1. Ga5Al3Sb4As4 (P-4): ML-DFT (r2SCAN) optical dielectric constant 11.7
2. GaPt2Zr2Sb (I-42d): ML-hybrid DFT (HSE06) optical dielectric constant 15.3
3. Ca3AsN (C2/m): ML-hybrid DFT (HSE06) optical dielectric constant 6.97
4. WNi3CO9 (P21/c): ML-HSE06, on the structure from r2SCAN+U optical dielectric constant 4.09
5. Ba2YF7 (P21/c): ML-DFT (r2SCAN) optical dielectric constant 2.41
6. Sr4OI6 (P63mc): ML-r2SCAN and r2SCAN+rVV10 optical dielectric constant 3.91
7. TiY2Li3S6 (C222): ML-hybrid DFT (HSE06) optical dielectric constant 5.54
8. Tl2Rb3Ge5F15 (R3m): ML-PBEsol+U optical dielectric constant 2.79
9. MnSn5O8 (F-43m): ML-PBEsol+U optical dielectric constant 5.79
10. RbLaLi2B2Se6 (P-3): ML-hybrid DFT (HSE06) optical dielectric constant 4.16
11. Ba3HfIn2Te5O8 (Pnma): ML-DFT (r2SCAN) high-frequency dielectric constant ε∞ (r2SCAN) 6.38
12. Ga9Tl3O2S13 (P-6): ML-DFT (r2SCAN) high-frequency dielectric constant ε∞ (r2SCAN) 5.45
13. B13C3N12 (P-3m1): ML-DFT (r2SCAN) optical dielectric constant 5.13
14. CuTaO3 (R3c): ML-DFT (r2SCAN) high-frequency dielectric constant ε∞ (r2SCAN) 7.63
15. Na3Cd2SbO6 (Fddd): ML-DFT (r2SCAN) high-frequency dielectric constant ε∞ (r2SCAN) 3.59
16. TcMg4K4PoO12 (C2/c): ML-DFT (r2SCAN) high-frequency dielectric constant ε∞ (r2SCAN) 4.00
17. SbO2F (Cc): ML-DFT (r2SCAN) high-frequency dielectric constant ε∞ (r2SCAN) 3.64
18. TaCuBa2O6 (Fm-3m): ML-hybrid DFT (HSE06) optical dielectric constant 7.06
19. RuTiF6 (P1): ML-DFT (r2SCAN) high-frequency dielectric constant ε∞ (r2SCAN) 4.50
20. Cu4VUGeO11 (P-42m): ML-hybrid DFT (HSE06) optical dielectric constant 4.35
21. Ba4GeSiS8 (Pmc21): ML-hybrid DFT (HSE06) optical dielectric constant 4.56
22. Zn(BrO3)2 (P21): ML-DFT (r2SCAN) optical dielectric constant 3.25
23. Fr2KBa3Sb3P (C2/c): ML-r2SCAN and r2SCAN+rVV10 optical dielectric constant 7.36
24. InCdAsS (R3m): ML-hybrid DFT (HSE06) optical dielectric constant 7.87
25. C12H13N3S (P-1): ML-hybrid DFT (HSE06) optical dielectric constant 3.06
26. NbTi2Pm2AsO12 (P-1): ML-DFT (r2SCAN) high-frequency dielectric constant ε∞ (r2SCAN) 4.71
27. Ca2BiInO6 (P21/c): ML-hybrid DFT (HSE06) optical dielectric constant 4.28
28. MoV2TiO10 (Pmn21): ML-HSE06, on the structure from r2SCANh high-frequency dielectric constant (HSE06) 4.40
29. Ca3Cd3Te7S5 (Pmc21): ML-hybrid DFT (HSE06) optical dielectric constant 7.78
30. Sc3La2Cl5O5 (Pmmn): ML-DFT (r2SCAN) high-frequency dielectric constant ε∞ (r2SCAN) 3.75
31. SnSi3O8 (Immm): ML-DFT (r2SCAN) optical dielectric constant 3.51
32. LaBa2KF8 (I4/mmm): ML-hybrid DFT (HSE06) optical dielectric constant 2.17